| Formula | Space group | System | Method | Result |
|---|---|---|---|---|
| Au$_{3}$Mg$_{2}$Pd$_{4}$ | C2/m, no. 12 | - | ML-DFT-r2SCAN | lowest-energy plasmon 16 eV |
| YSc$_{2}$SnTe | P4/mmm, no. 123 | - | ML-DFT-r2SCAN | ε″(633 nm) 13 |
| Hf$_{2}$Sc$_{6}$In$_{2}$Ni$_{3}$Ag$_{3}$ | P2/m, no. 10 | - | ML-DFT-r2SCAN | lowest-energy plasmon 13 eV |
| ZnNb14Ti | Cmmm | - | ML-DFT-r2SCAN | cohesive energy with SOC 5.9 eV/atom |
| La$_{2}$InGaN$_{4}$ | Pnnm, no. 58 | - | ML-DFT-r2SCAN | vibrational Helmholtz energy A$_{vib}$ at 1000 K -281 meV/atom |
| K$_{2}$SeC$_{2}$ | P$\bar{3}$m1, no. 164 | - | ML-DFT-r2SCAN | characteristic Debye temperature Θ 262 K |
| La$_{2}$IrGa$_{3}$ | Cm, no. 8 | neutral point defect $\mathrm{V_{Ga}}$ | ML-DFT-r2SCAN | total magnetic moment change ΔM upon vacancy formation 0.00 μB |
| Co$_{2}$Ag | I4/mmm, no. 139 | - | ML-DFT-r2SCAN | plasma frequency along the direction where it is lowest 6.3 eV |
| CrZr4O11 | P21/m | - | ML-DD-r²SCANH | energy by which the lowest direct gap exceeds the band gap with the DD-r2SCANH functional 0.03 eV |
| Ga$_{2}$Ti$_{2}$O$_{7}$ | P2$_{1}$/c, no. 14 | - | ML-DFT-r2SCAN | ionic permittivity 7 |
| La$_{2}$AlCrB$_{2}$ | R3c, no. 161 | - | ML-DFT-r2SCAN | Re(ε) at 633 nm 2 |
| MgMoO4 | I41/amd | - | ML-r²SCAN shifted to the HSE06 gap | refractive index for 589 nm light polarised parallel to the c-axis 2.0 |